These calculated values have been blurred a little, so none is exact

Formula	Symmetry	System	Functional	Result
monoclinic Ga2O3	-	nitrogen-lithium pair (N_O–Li_i)	approximate hybrid DFT (HSE06)	association energy for N_O (q = -1) + Li_i (q = +1) -> (N_O-Li_i) (q = 0) (positive = bound) 0.54 eV
Si2N2O	Cmc21	aluminum-boron pair (Al_Si–B_Si)	approximate hybrid DFT (HSE06)	association energy for Al_Si (q = -1) + B_Si (q = 0) -> (Al_Si-B_Si) (q = -1) (positive = bound) 0.31 eV
ferroelectric orthorhombic HfO2	-	fluorine-scandium pair (F_O–Sc_Hf)	approximate hybrid DFT (HSE06)	association energy for F_O (q = +1) + Sc_Hf (q = 0) -> (F_O-Sc_Hf) (q = +1) (positive = bound) 0.58 eV
rutile GeO2	P42/mnm	Sb on Ge's site next to Si on Ge's site	approximate hybrid DFT (HSE06)	association energy for EF at the VBM (positive = bound) 0.58 eV
bixbyite In2O3	Ia-3	silicon-tin pair (Si_In–Sn_In)	approximate hybrid DFT (HSE06)	association energy for Fermi level at the host's own trapped hole's level (positive = bound) 0 eV
rhombohedral LaAlO3	R-3c	F on O's site next to Sr on La's site	approximate hybrid DFT (HSE06)	association energy for F_O (q = +1) + Sr_La (q = 0) -> (F_O-Sr_La) (q = +1) (positive = bound) 0.41 eV
hafnon (HfSiO4)	-	fluorine-titanium pair (F_O–Ti_Hf)	approximate hybrid DFT (HSE06)	association energy for EF at the VBM (positive = bound) 0.44 eV
3C-SiC	F-43m	N on C's site next to P on Si's site	approximate hybrid DFT (HSE06)	association energy for EF at the CBM (positive = bound) -0.3 eV